Values estimated by a neural network for materials that may not exist:

ML-r²SCAN gives amorphous Nb92Ge8 oxide (remark: a learned potential made the glass) a static dielectric constant of 22.0.
ML-r2SCAN+rVV10 gives Rb3ZnBr5 (Pnma) a hole eff. mass of 5.4 m0.
ML-r2SCAN, quasi-harmonic to first order predicts that IrZn (Pm-3m) has an average linear CTE at room temperature (r2SCAN) of 9.8 ppm/K.
ML-DD-RSH-CAM predicts that a vacancy on the O sublattice in Nd6Hf3GaB2N9O6 (P3) (remark: further charges may be stable; 4f levels left out) has a (0/-1) defect level above the top of the valence band of 2.98 eV.